Machine-learning estimates for real and hypothetical materials (not simulated directly)

[ML-r2SCAN+rVV10] Pb (001)/LaScO3 (100) (orthorhombic perovskite type) interface (remark: this method failed a lab check): contact angle = 80 degrees
[ML-r2SCAN+rVV10] K(110) on Y2SiO5(001) (X2 oxyorthosilicate structure) (remark: this method failed a lab check): contact angle = 0 degrees
[ML-r2SCAN+rVV10] W(110) on SrO-ended SrTiO3(001) (cubic perovskite structure) (remark: this method failed a lab check): contact angle = 135 degrees
[ML-r2SCAN+rVV10] Ca(111) on TiSi(110) (FeB structure) (remark: this method failed a lab check): contact angle = 0 degrees
[ML-r2SCAN+rVV10] La (001)/WC-terminated W2C (110) (ζ-Fe2N type) interface (remark: this method failed a lab check): contact angle = 0 degrees
[ML-r2SCAN+rVV10] CuAu (101)/Li2SiO3 (100) (lithium metasilicate type) interface (remark: this method failed a lab check): contact angle = 129 degrees
[ML-r2SCAN+rVV10] Mo (110)/YTaO4 (−111) (M′-fergusonite type) interface (remark: this method failed a lab check): contact angle = 121 degrees
[ML-r2SCAN+rVV10] Sr(111) on BaO(001) (rock salt structure) (remark: this method failed a lab check): contact angle = 79 degrees